Surrogate-model predictions

surrogate r²SCAN+rVV10 predicts that TiGe2 (111)/YAg (100) has a work of separation of 2.96 J/m².